an ML model of a dielectric-dependent hybrid + spin-orbit coupling gives SrTi$_{0.5}$Zr$_{0.5}$O$_3$/CaHfO$_3$ (substrate: SrZr$_{0.5}$Hf$_{0.5}$O$_3$(001)) (remark: this method failed a lab check) an electron barrier from the first layer into the second of 1.77 eV. ML-r2SCAN gives Ta$_4$Zr$_3$Ba$_8$O$_{24}$ in Cmmm a static permittivity of 59.6. ML-r2SCAN predicts that the (0001) face of NiY$_2$Ge$_3$ in P6/mmm has an adsorption energy of F by r2SCAN of -3.14 eV. ML-r2SCAN gives Mo$_7$K$_2$O$_{22}$ in C2/c a hole mass of 7.1 m_e. ML-r2SCAN predicts that the (10$\bar{1}$4) face of Au$_4$Pd in R$\bar{3}$m has a work function of 5.18 eV. ML-r²SCAN+U gives the (111) face of spinel cobalt gallate a surface energy of 1.77 J/m2. ML-r²SCAN+rVV10 with HSE06 band edges predicts that the ML GeS/Sn(101) interface (remark: this method failed a lab check) has an electron barrier of 1.02 eV. ML-HSE06 gives F$_\text{S}$ in NpTlS$_2$F in P2$_1$/m (remark: further charges may be stable) a transition level above valence band (+1/0) of 1.48 eV. ML-r2SCAN predicts that ordered AlAs$_{0.875}$P$_{0.125}$ in F$\bar{4}$3m has a mean linear thermal expansion at 300 K of 4.3 ppm/K. ML-r2SCAN gives AgZrF5 in P-3m1 (at 300 K) an isotopically pure lattice thermal conductivity of 1.08 W/(m K). ML-HSE06 predicts that Sn9Bi6Te4Se3S3 in Cmm2 has a predicted band gap of 0.00 eV. ML-r²SCAN with HSE06's shift gives amorphous TiO$_x$N$_y$ (O:N = 47:53) (remark: a learned potential made the glass; this method failed a lab check) a predicted Tauc gap of 2.84 eV. ML-HSE06 predicts that As$_\text{Si}$ in ZnBeSi$_2$P$_4$ in I$\bar{4}$ (remark: further charges may be stable) has a transition level above valence band (+1/0) of 1.65 eV. ML-r²SCAN+rVV10 with HSE06 band edges gives Na(110) on top of V$_2$O$_5$(001) an electron barrier of 0.36 eV. ML-vdW-DF3-opt2 gives the (001) face of NbV$_2$Se$_2$S$_4$ in Cmcm a work function of 5.96 eV. ML-r²SCAN with HSE06's shift predicts that amorphous Ga–Te (75 at.% Ga and 25 at.% Te) (remark: a learned potential made the glass; this method failed a lab check) has a predicted Tauc gap of 0.76 eV. ML-r²SCAN+rVV10 predicts that two-layer Na$_2$WSe$_4$ (remark: this method failed a lab check) has a work of separation of 0.242 J/m². ML-r²SCAN with HSE06's shift gives amorphous Hf57Y24Al19 oxide (remark: a learned potential made the glass; this method failed a lab check) a predicted Tauc gap of 5.59 eV. ML-r2SCAN predicts that V$_2$Zn$_3$TeWO$_{10}$ in P1 has a mean linear thermal expansion at 300 K of 6.2 ppm/K. ML-r²SCAN+rVV10 with HSE06 band edges gives monolayer PtSe2 on NiSi2(111) (remark: this method failed a lab check) an electron barrier of 0.81 eV. ML-HSE06+D3 gives Rb$_2$SnF$_6$ (rubidium hexafluorostannate) in R$\bar{3}$ a predicted band gap of 7.98 eV. ML-r²SCAN+rVV10 gives P63/mcm Hf5Ge3(10-10) on R-3m Ba2NF(10-14), fit 2 (remark: this method failed a lab check) a work of separation of 1.92 J/m². ML-r²SCAN with HSE06 band edges predicts that MgIn on InAlP2(110) (remark: this method failed a lab check) has an electron barrier of 1.06 eV. ML-r²SCAN+rVV10 gives amorphous Ta63W37 oxide (remark: a learned potential made the glass) a formation energy of -2.70 eV/atom. ML-r²SCAN+rVV10 with HSE06 band edges gives V$_\text{H}$ in Si$_{12}$H$_{12}$CdCl$_2$N$_2$O$_2$ in P$\bar{1}$ (remark: further charges may be stable) a transition level above valence band (0/-1) of 2.34 eV. ML-HSEsol gives ordered Mg$_{0.5}$Cd$_{0.5}$GeP$_2$ in Pc a static permittivity of 10.8. ML-r2SCAN predicts that a crystalline Ta$_3$TiN$_4$ gate on a-ZrO$_2$ (remark: a learned potential made the glass) has a unrelaxed work of separation of 1.92 J/m². ML-r²SCAN+rVV10 predicts that the (0001) face of PdBa$_2$I$_2$ in P$\bar{3}$m1 has an ionization energy of 5.75 eV. ML-r2SCAN gives the (100) face of Ni$_3$As$_4$ in P4/mmm a surface energy of 0.71 J/m2. ML-r²SCAN+rVV10 gives Ce$_5$Se$_3$S$_2$Br$_5$ in P$\bar{3}$m1 a mean electron mass of 14.7 m_e. ML-r²SCAN and HSE06 gives Nd$_3$O$_7$P in C2/m an electronic permittivity of 3.37. an ML model of a learned potential predicts that amorphous Si$_{0.61}$Ta$_{0.39}$O$_{2.195}$ has a density of 4.03 g/cm³.